Estimated by a model fitted to DFT

{"formula": "XeF4(10-2) covered by WSe2(0001)", "xc": "ML-estimated r²SCAN+rVV10", "interface separation energy [J/m²]": 0.2}